Formula  Symmetry  Functional  Result
nickel magnesium oxide NiMgO3  P-1  ML-r2SCAN+U and HSE06  ε∞ 6.12
Zn3IO5F3  Cmmm  ML-DFT (r2SCAN)  r2SCAN high-frequency relative permittivity 3.64
ordered CaSe0.75S0.25  R3m  ML-DFT (r2SCAN)  r2SCAN high-frequency relative permittivity 3.50
mercury hafnium fluoride HgHfF6  R-3  ML-DFT (r2SCAN)  r2SCAN high-frequency relative permittivity 2.41
barium cerium zirconium sulfide Ba2CeZrS6  P21/c  ML-hybrid DFT (HSE06)  ε∞ 6.92
Pa2O2Se2S  P4/mbm  ML-DFT (r2SCAN)  r2SCAN high-frequency relative permittivity 13.4
VFe3TeSe3O14  C2/c  ML-r2SCAN+U and HSE06  ε∞ 3.94
In2PN  I-42d  ML-DFT (r2SCAN)  r2SCAN high-frequency relative permittivity 10.2
calcium cadmium telluride Ca2CdTe3  P-3m1  ML-hybrid DFT (HSE06)  ε∞ 7.19
ordered In1.5Al0.5S3  Cmc21  ML-r2SCAN and r2SCAN+rVV10  ε∞ 6.29
Rb2HfO3  Pnma  ML-DFT (r2SCAN)  ε∞ 2.97
Y2PO5  C2/c  ML-hybrid DFT (HSE06)  ε∞ 3.25
HfP2Te6  Fdd2  ML-hybrid DFT (HSE06)  ε∞ 9.7
magnesium titanium oxide Mg5Ti4O13  Cmc21  ML-DFT (r2SCAN)  ε∞ 4.51
Mg3ZnCuWO8  R3  ML-hybrid DFT (HSE06)  ε∞ 4.01
Na3BiO4  P2/c  ML-DFT (r2SCAN)  ε∞ 3.62
CuScSiS4  I-4  ML-DFT (r2SCAN)  r2SCAN high-frequency relative permittivity 6.04
BaMo(SO4)2  P-1  ML-r2SCAN+U and HSE06  ε∞ 3.01
Ga2GeO4  P2/m  ML-hybrid DFT (HSE06)  ε∞ 3.90
potassium strontium tin chloride K10Sr3Sn2Cl20  C2  ML-r2SCAN and r2SCAN+rVV10  ε∞ 2.64
C12H6F2N2O2  P-1  ML-DFT (r2SCAN)  ε∞ 3.09
MgCoP2O7  P-1  ML-HSEsol  ε∞ 2.80
SrCaTeSe  I-4  ML-DFT (r2SCAN)  r2SCAN high-frequency relative permittivity 5.10
Sm4Cd5P3O18F  P63/m  ML-hybrid DFT (HSE06)  ε∞ 3.34